Estimated by a model fitted to DFT

4H-SiC, N substituting for Si in the first coordination shell of one Se atom in place of a host C atom by estimated HSE06 (remark: shallow levels aren't counted) → ε(+2/+1) above the valence band maximum 0.8 eV
wurtzite GaN, C substituting for N next to a K atom at an interstitial site by surrogate HSE06 → binding energy with pair and constituents neutral 3.08 eV
InGaZnO4 in P2/m, Sn_Zn-N_i complex, an ordered alloy by surrogate HSE06 → binding energy (positive if they attract) (Sn_Zn(+2) + N_i(+1) → Sn_Zn–N_i(+3)) -0.88 eV
cubic diamond (C), nitrogen at an interstitial site next to vanadium at an interstitial site by surrogate HSE06 → pair binding energy ((N_i-vanadium_i)^0 formed from N_i^-1 + vanadium_i^+1, isolated defects minus complex) 4.3 eV
monoclinic ZrO2, C at a site normally held by Zr immediately neighbouring Re at a site normally held by Zr by surrogate HSE06 (remark: shallow levels aren't counted) → transition level above valence band (+1/0) 3.8 eV
β-Ga2O3 in C2/m, substitutional lithium on the gallium sublattice next to an O_i interstitial by surrogate HSE06 (remark: shallow levels aren't counted) → E(-1/-2) − E_VBM 2.6 eV
cubic GaAs, Nb_Ga-Ta_Ga pair by ML-predicted HSE06 → binding energy when E_F lies at mid-gap 0.22 eV
α-quartz SiO2, N_O-V_Si pair by ML-HSE06 → energy gain upon N_O(-1) + v_Si(-2) → N_O–v_Si(-3) 1.03 eV
monoclinic HfO2, N at an O site beside a Mn_Hf substitution by ML-HSE06 → fixed-charge binding energy (q = +1) 1.56 eV
Y3Al5O12 in Ia-3d, interstitial Sb atom in charge state +1, garnet by estimated HSE06 → migration enthalpy 0.81 eV
α-CaF2, O_F substitutional defect directly beside a vacancy left by a missing F atom by ML-predicted HSE06 → pair binding energy (O_F(-1) + v_F(+1) → O_F–v_F(0)) 1.03 eV
bixbyite Sc2O3, N on O's site next to interstitial Cl by surrogate HSE06 → binding energy (positive if they attract) (between neutral defects) 2.06 eV
wurtzite AlN, 1NN complex of Mo at a site normally held by Al with the Mn-on-Al substitution by ML-estimated HSE06 → binding energy (positive if they attract) (Mn_Al(0) + Mo_Al(+2) → Mn_Al–Mo_Al(+2)) 0.52 eV
HfZrO4 in Pc, complex of Mg substituting for Hf and one Ge atom in place of a host Hf atom at nearest-neighbour separation, an ordered alloy by estimated HSE06 (remark: shallow levels aren't counted) → thermodynamic 0/-2 level above the valence band 1.38 eV
Si-I, N occupying one Si site directly beside a single La atom replacing Si by ML-estimated HSE06 (remark: shallow levels aren't counted) → E_C − ε(+1/0) 0.95 eV
ceria (CeO2), Ta_Ce-Co_i complex by ML-predicted HSE06 → binding energy with the Fermi level at mid-gap 0.34 eV
zircon, ZrSiO4, C interstitial, q = -2 by ML-r2SCAN → diffusion barrier 1.29 eV
wurtzite ZnO in P63mc, P on O's site next to interstitial vanadium (V, which isn't a vacancy) by ML-estimated HSE06 → pair binding energy for (P(O)–vanadium(i))^{0} formed from P(O)^{-1} + vanadium(i)^{+1} (positive = bound) 1.08 eV
BAs in F-43m, Sr substituting B and migrating via a B vacancy with charge -2, zinc-blende by ML-predicted r2SCAN → migration enthalpy 3.79 eV
α-Al2O3 in R-3c, nearest-neighbour pair of substitutional Sc on the Al site and the P-on-O substitution by ML-predicted HSE06 (remark: shallow levels aren't counted) → distance of the +3/+2 level below the conduction band 6.13 eV
diamond-cubic Ge in Fd-3m, As_Ge-O_Ge complex by ML-HSE06 → binding energy of the -1 complex 1.42 eV
HfSiO4 in I41/amd, Ta on the Si sublattice and a single Lu atom replacing Si on neighbouring sites by surrogate HSE06 (remark: shallow levels aren't counted) → transition level above valence band (-1/-2) 6.14 eV
rock-salt MgO, interstitial Cu atoms, q = +2 by ML-HSE06 → migration barrier 0.69 eV
In0.5Ga0.5As, with In and Ga in alternate (001) planes (the real alloy is mostly random), interstitial Al atom [+1] by ML-predicted r2SCAN → migration barrier 1.03 eV